# Learned estimates of DFT results (not simulated directly)

When a (110) slab of CP₂N₄ (Pna2₁, #33) is calculated with ML-r2SCAN+rVV10, the valence band maximum below the vacuum level is 6.8 eV.
When melt-quenched amorphous tin tungsten zinc boron oxide (W/(Sn+W+Zn+B) = 0.18, Zn/(Sn+W+Zn+B) = 0.16, B/(Sn+W+Zn+B) = 0.14) is calculated with ML-r2SCAN+rVV10 (remark: a learned potential made the glass), the ΔE_f is -1.9 eV atom⁻¹.
When Sc2O2(SO3) (P21/c) is calculated with ML-r²SCAN, the isotropic average of the lattice thermal conductivity tensor at room temperature without isotopic disorder (phonon Boltzmann equation, r2SCAN meta-GGA) is 3 W m-1 K-1.
When KNa2NbO4 (I-42m) is calculated with ML-r²SCAN, the electron band mass is 0.6 m_0.